compound; symmetry; system; functional; remark; result
ZrRu on AlGaSb2(110); -; -; ML-r2SCAN; -; interface energy 0.57 J/m²
interface of In0.375Ga0.625As0.75P0.25 with Al0.625Ga0.375As0.875Sb0.125, coherently strained to (001)-oriented InP; -; -; ML-HSE06 + spin-orbit coupling; this method failed a lab check; hole barrier from the first layer into the second 0.06 eV
triclinic Rb6NaMg3Tl3Pb3F24; P-1, triclinic; -; ML-r2SCAN; -; mean electron mass 1.41 m_e
monoclinic B2F4 (11-2) surface; P21/c, monoclinic; from the bulk band edges; ML-r2SCAN; -; ionization energy 8.43 eV
triclinic In2GeS3 (100) surface; P-1, triclinic; from the bulk band edges; ML-HSE06; -; ionization energy 4.95 eV
amorphous Si10Se48Te42; -; -; ML-HSE06; a learned potential made the glass; estimated gap without tail states 1.62 eV
tetragonal AgScCr2Se8; I-4m2, tetragonal; Ag vacancy migration, ion charge: 1, path: the easiest; ML-r2SCAN on a learned potential's paths; -; migration barrier 1.01 eV
trigonal AgYS2; P-3m1, trigonal; -; ML-r2SCAN+rVV10; -; hole mass 0.70 m_e
Sc9B6N4H4; R-3m; -; ML-r2SCAN; -; estimated band gap 0.00 eV
rhombohedral Y6NiTe2C4; R3m, rhombohedral; -; ML-r2SCAN+rVV10; -; estimated band gap 0.00 eV
1L-HfSe2 on a NiSi2(110) electrode; -; -; ML-r2SCAN+rVV10; -; unrelaxed work of separation 0.36 J/m²
cubic Ac3AlO6; Ia-3, cubic; diffusion of interstitial Ac, ion charge: 3, path: the easiest; ML-HSE06 on a learned potential's paths; -; migration barrier 0.95 eV
hexagonal Er3CuSnS7; P63, hexagonal; Nb on the Sn site (NbSn); ML-HSE06; "further charges may be stable; 4f levels left out"; transition level above valence band (0/-1) 1.87 eV
monoclinic SrBiSe3; C2/m, monoclinic; -; ML-r2SCAN+rVV10; -; mean electron mass 0.33 m_e
rhombohedral Na17Lu2Si2I3O26; R3m, rhombohedral; -; ML-DD-r2SCANH with spin-orbit coupling; -; estimated band gap 5.51 eV
P42/ncm AuBr(001) on Pnma SrSnO3(001); -; -; ML-r2SCAN+rVV10 with HSE06 band edges; -; valence offset (film less substrate) 1.49 eV
TiSe on CdTe(001); -; -; ML-r2SCAN with HSE06 band edges; this method failed a lab check; electron barrier 0.49 eV
Rb2FeF4; P-62m; -; ML-r2SCAN+U; -; mean electron mass 0.55 m_e
orthorhombic Ca7MgSi4S16 (101) surface; Pnma, orthorhombic; -; ML-r2SCAN+rVV10; -; ionization energy 5.18 eV
monoclinic Cd2In6Sn2AsP9; P2, monoclinic; temperature: 300; ML-r2SCAN+rVV10; -; mean lattice thermal conductivity with one isotope of each element at 300 K by the Boltzmann equation in r2SCAN 22.8 W/(m K)
Zr2Se5; P21/m; (011) surface; ML-r2SCAN; -; ionization energy 5.43 eV
film of Ni3Au on amorphous SiO2; -; -; ML-r2SCAN; a learned potential made the glass; unrelaxed work of separation 0.29 J/m²
amorphous germanium titanium zinc lanthanum oxide (Ge0.62Ti0.21Zn0.1La0.07O1.865); -; -; ML-r2SCAN; a learned potential made the glass; estimated gap with tail states 3.38 eV
LiCeSb2O7; Pnma; -; ML-HSE06; -; electronic permittivity 3.77
triclinic Mg2Zn2SiAg2Pt11; P1, triclinic; -; ML-r2SCAN; -; shear modulus 61 GPa
tetragonal Ta5Nb3Sn5Sb2O30; P4nc, tetragonal; -; ML-r2SCAN+rVV10; -; bulk modulus 128 GPa
interface of ZnSe1−xTex (x = 0.375) with AlAs1−xSbx (x = 0.375), coherently strained to (001)-oriented GaAs; -; -; ML-HSE06 + spin-orbit coupling; this method failed a lab check; electron barrier from the first layer into the second -0.13 eV
trigonal Ag2BaS2(10-11) covered by tetragonal RuO2(110); -; -; ML-r2SCAN+rVV10; this method failed a lab check; work of separation 0.88 J/m²
Na3TcO5; P3121; -; ML-r2SCAN; -; shear modulus 19.2 GPa
monoclinic VInGa2Ag4; P2/m, monoclinic; -; ML-r2SCAN; -; plasma frequency 3.81 eV
orthorhombic CaSiO3 (001) surface; Pnma, orthorhombic; from the bulk band edges; ML-r2SCAN; -; ionization energy 6.69 eV
Ag; -; dilute Ni impurity; ML-r2SCAN; -; heat of solution from its element 0.94 eV